Values estimated by a neural network:

Calculations on orthorhombic Cu1 F6 Sr2 [Cmce, #64] with ML-r²SCAN and HSE06 yield an IR intensity of the most intense mode of 388 km/mol.

Calculations on monoclinic ordered Rb0.2K0.8H [C2/m, #12] with ML-r²SCAN+rVV10 yield a conduction-band density-of-states effective mass of 1.1 m_0.